amorphous Ga–Te (15 at.% Ga and 85 at.% Te) by ML-r2SCAN+D3 (remark: a learned potential made the glass) → estimated gap without tail states 0.88 eV
amorphous Ge60La25Y15 oxide by ML-r2SCAN meta-GGA (remark: a learned potential made the glass) → estimated gap with tail states 3.89 eV
amorphous As30Ge27Sb15Te28 by ML-HSE06 hybrid DFT (remark: a learned potential made the glass) → estimated gap without tail states 1.31 eV
amorphous Ge23Sb5Te43S29 by ML-HSE06 hybrid DFT (remark: a learned potential made the glass) → estimated gap without tail states 1.66 eV
amorphous MgSiYON (29.9 at.% Mg, 15.4 at.% Si, 1.4 at.% Y, 34.1 at.% O and 19.2 at.% N) by ML-r2SCAN meta-GGA (remark: a learned potential made the glass) → estimated gap with tail states 2.89 eV
amorphous Ge–Sb–Te–Se (26 at.% Ge, 19 at.% Sb, 19 at.% Te and 36 at.% Se) by ML-HSE06 hybrid DFT (remark: a learned potential made the glass) → estimated gap without tail states 1.57 eV
amorphous SiAlTaON (16.3 at.% Si, 13.8 at.% Al, 5.3 at.% Ta, 60.7 at.% O and 3.9 at.% N) by ML-HSE06 hybrid DFT (remark: a learned potential made the glass) → estimated gap with tail states 4.51 eV
amorphous Ge–Si–Te–Se–S (17 at.% Ge, 18 at.% Si, 31 at.% Te, 14 at.% Se and 20 at.% S) by ML-r2SCAN+D3 (remark: a learned potential made the glass) → estimated gap without tail states 1.49 eV
amorphous Ga–Ge–Sb–Te (15 at.% Ga, 26 at.% Ge, 29 at.% Sb and 30 at.% Te) by ML-r2SCAN+D3 (remark: a learned potential made the glass) → estimated gap without tail states 1.07 eV
amorphous Ge–Sb–Se–S (24 at.% Ge, 10 at.% Sb, 55 at.% Se and 11 at.% S) by ML-HSE06 hybrid DFT (remark: a learned potential made the glass) → estimated gap without tail states 2.35 eV
amorphous silicon aluminum tantalum oxide (Al/(Si+Al+Ta) = 0.35, Ta/(Si+Al+Ta) = 0.25) by ML-HSE06 hybrid DFT (remark: a learned potential made the glass) → estimated gap with tail states 4.96 eV
amorphous Si62La24Ta14 oxynitride with 30% N by ML-r2SCAN meta-GGA (remark: a learned potential made the glass) → estimated gap with tail states 2.92 eV
amorphous lanthanum silicon aluminum oxide (Si/(La+Si+Al) = 0.29, Al/(La+Si+Al) = 0.12) by ML-r2SCAN meta-GGA (remark: a learned potential made the glass) → estimated gap with tail states 4.36 eV
amorphous silicon tantalum scandium lanthanum oxide (Ta/(Si+Ta+Sc+La) = 0.25, Sc/(Si+Ta+Sc+La) = 0.21, La/(Si+Ta+Sc+La) = 0.08) by ML-HSE06 hybrid DFT (remark: a learned potential made the glass) → estimated gap with tail states 5.28 eV
amorphous silicon lanthanum titanium oxide (La/(Si+La+Ti) = 0.35, Ti/(Si+La+Ti) = 0.14) by ML-HSE06 hybrid DFT (remark: a learned potential made the glass) → estimated gap with tail states 4.89 eV
amorphous SiTaON (32.7 at.% Si, 4 at.% Ta, 38.6 at.% O and 24.7 at.% N) by ML-r2SCAN meta-GGA (remark: a learned potential made the glass) → estimated gap with tail states 2.40 eV
amorphous gallium yttrium tantalum oxide (Y/(Ga+Y+Ta) = 0.1, Ta/(Ga+Y+Ta) = 0.08) by ML-HSE06 hybrid DFT (remark: a learned potential made the glass) → estimated gap with tail states 4.39 eV
amorphous Mg62Al34Si4 oxide by ML-HSE06 hybrid DFT (remark: a learned potential made the glass) → estimated gap with tail states 4.63 eV
amorphous Ge–As–Sb–O (13 at.% Ge, 12 at.% As, 27 at.% Sb and 48 at.% O) by ML-r2SCAN+D3 (remark: a learned potential made the glass) → estimated gap without tail states 1.93 eV
amorphous silicon aluminum oxide (Al/(Si+Al) = 0.06) by ML-HSE06 hybrid DFT (remark: a learned potential made the glass) → estimated gap with tail states 6.26 eV
amorphous Si65Sc24Al11 oxide by ML-r2SCAN meta-GGA (remark: a learned potential made the glass) → estimated gap with tail states 4.35 eV
amorphous Si41Mg32Ta27 oxynitride with 23% N by ML-r2SCAN meta-GGA (remark: a learned potential made the glass) → estimated gap with tail states 2.96 eV
amorphous silicon strontium yttrium oxide (Sr/(Si+Sr+Y) = 0.08, Y/(Si+Sr+Y) = 0.05) by ML-r2SCAN meta-GGA (remark: a learned potential made the glass) → estimated gap with tail states 4.65 eV
amorphous Ge–As–Se (18 at.% Ge, 18 at.% As and 64 at.% Se) by ML-r2SCAN+D3 (remark: a learned potential made the glass) → estimated gap without tail states 1.79 eV